This document contains no calculations or measurements, only machine-learned estimates of what each named method would give. Some random noise has been added.

Density functional theory with ML-HSE06 puts the binding energy (separated minus paired, all defects neutral) for Cr occupying one Ge site next to one Cr atom in an interstitial position in SiGe, ordered as zinc blende (the real alloy is random) at 2.6 eV.
ML-HSE06 predicts the neutral-state binding energy for the Fe interstitial immediately neighbouring Zn on the Si sublattice in silicon to be about 2.2 eV.
For the defect-pair binding energy (all species neutral, positive for attraction) of substitutional Ca on the Ge site in the first coordination shell of Sc occupying one Si site in SiGe, ML-HSE06 yields 2.7 eV.
For reference, the ML-HSE06 neutral binding energy (referenced to the two isolated neutral defects, positive if pairing is favoured) for the Be-on-Si substitution directly beside interstitial Co in SiGe, ordered as zinc blende (the real alloy is random) is 1.7 eV.
Note that the ML-HSE06 neutral-pair binding energy for interstitial Mn with substitutional Sb on the Ge site as its nearest neighbour in SiGe, ordered as zinc blende (the real alloy is random) is 0.6 eV.
With exchange and correlation described by ML-HSE06, the defect binding energy (pair and separate parts all uncharged, positive means bound) for the Pd_Ge substitutional defect in the first coordination shell of Cu at a site normally held by Ge in SiGe, ordered as zinc blende (the real alloy is random) is about 0.5 eV.
The ML-HSE06 binding energy for one Cr atom in place of a host Si atom next to an extra Na atom between lattice sites in SiGe, ordered as zinc blende (the real alloy is random) (remark: all defects neutral) is 1.58 eV.
The ML-HSE06 value of the binding energy (cost of moving the two defects far apart, all species neutral) for the Au interstitial as a nearest neighbour of the Cl_Si substitutional defect in Si (Fd-3m) is about 2.8 eV.
We report the ML-HSE06 pair dissociation energy (energy needed to split the neutral pair into isolated neutral defects) for the nearest-neighbour pair of the P-on-Si substitution and one Y atom in place of a host Si atom in SiGe as 1.6 eV.
